Rough figures, taken from calculations and perturbed at random.

We consider N migration by the vacancy mechanism in HfO2 (Pca21, polar orthorhombic, on O's site, paired with a vacancy of O, charge -1) (remark: The program warned of excitonic_instability at the lowest form or on the highest hop, so an electronic state may not be the lowest; At the highest saddle the closed shell isn't the lowest electronic state; If the spin changes on the way, to 2 unpaired electrons, the barrier in HSE06 could be as low as 3.03 eV), for which the approximate r2SCAN Em (3D, upper bound) is 3.3 eV.
We report the approximate r2SCAN vacancy formation energy (Evf) for vacancy-mediated Co diffusion on the Pt sublattice in fcc Pt (remark: In r2SCAN the guest polarises the host, so that the supercell has 24 Bohr magnetons at the lowest form, and 20 at the saddle; The program warned of saddle_point at the lowest form or on the highest hop, so an electronic state may not be the lowest) as about 1.1 eV.
With exchange and correlation described by approximate r2SCAN, the migration energy (Em) parallel to [0 0 1] for interstitial Ga (Ga_i) diffusion in β-Si3N4 (q = +1) is about 0.07 eV.
The barrier height for electrons going from CdS0.5Se0.25Te0.25 to Cd0.9375Mg0.0625Se obtained with approximate HSE06 with spin–orbit coupling for the junction between CdS0.5Se0.25Te0.25 and CdxMg1−xSe (x = 0.9375), strained to ZnTe (001) is 0.07 eV.
Property: barrier height for holes going from Si0.5Ge0.5 to Si0.09375Ge0.90625; system: the junction between Si1−xGex (x = 0.5) and Si1−xGex (x = 0.90625), strained to Si0.90625Ge0.09375 (001); approximate HSE06 with spin–orbit coupling value: -0.45 eV.
Within approximate r2SCAN, the unrelaxed interfacial separation energy per unit area for largely disordered Zn on amorphous HfO2 with 4.5 O/nm² between them (remark: a learned potential made the glass) comes to about 2.9 J/m^2.
If approximate r2SCAN+rVV10 with HSE06 band edges is used for cubic Fe4N(100) deposited on orthorhombic BaI2(100) (remark: this method failed a lab check: a barrier's change between two metals on one substrate), the resulting n-type Schottky barrier is 0.7 eV.
Going by approximate r2SCAN, the migration barrier for 3D diffusion for interstitial B (B_i) diffusion in rock-salt TaC should be 1.38 eV.
Turning to the Σ3(112) GB of W with H_i at site 1 and Si_W at the loose site (3× cell), the approximate HSE06 (Ansatz, on a learned potential's structure, mesh ang: 24) GB segregation energy E_seg per defect amounts to about -0.45 eV.
Here the activation energy of the diffusion coefficient for Ni migration by the vacancy mechanism in Ag (Fm-3m, fcc, on Ag's site, paired with a vacancy of Ag) is given by approximate r2SCAN as about 2.0 eV.
The predicted segregation free energy at grain boundaries (ΔF_seg) for tungsten containing dissolved iodine at 700 kelvin, using approximate r2SCAN, is about -2.1 eV.
We report the approximate HSE06 energy at the top of the highest solute-atom jump for vacancy-mediated C diffusion on the O sublattice in polar orthorhombic HfO2 (q = -2) as about 2.47 eV.
Applied to the interface of AlN on GaN(0001), approximate r2SCAN gives the barrier height for holes going from AlN to GaN as -0.52 eV.
Going by approximate HSE06, the binding energy (neutral defects, isolated defects minus complex) for F_i–Mg_Ga in wurtzite GaN (remark: Mg_Ga–F_i can rearrange into a lower defect; F_i can rearrange into a lower defect) should be 1.77 eV.
